Surrogate-model predictions

## layered antiperovskite Na4OI2(001) on a cubic RuSi(100) substrate
estimated r²SCAN+rVV10 results
work of separation: 0.84 J/m²

## cubic Ir3Ge7(100) on a chalcopyrite CuAlTe2(001) substrate
estimated r²SCAN+rVV10 results
remark: this method failed a lab check: work of separation
work of separation: 1.5 J/m²